Machine-learning estimates for real and hypothetical materials (not simulated directly):

Q: What does ML-r2SCAN meta-GGA give for Sr2TiTa2N6 (I4/mmm)?
A: The estimated band gap with spin-orbit coupling is 0.30 eV.

Task: estimate the ML-HSE06 hybrid DFT result for FrKS (P4/nmm).
Answer: estimated band gap with spin-orbit coupling 2.81 eV

Task: estimate the ML-r2SCAN meta-GGA result for Y5CoPd7Rh (Cmmm).
Answer: estimated band gap with spin-orbit coupling 0.00 eV

Q: What does ML-r2SCAN+rVV10 give for KLi2PrSb2 (P-3m1) (remark: 4f levels left out)?
A: The estimated band gap with spin-orbit coupling is 0.35 eV.